Estimates from a network trained on simulations for possibly hypothetical materials.

Crystal & Symmetry & Functional & Bulk modulus [GPa] \\
\hline
Ag3Au2Sn & R32 & ML-r2SCAN & 106 \\
orthorhombic Tl3SbS3 & #62 & ML-r2SCAN+rVV10 & 21.4 \\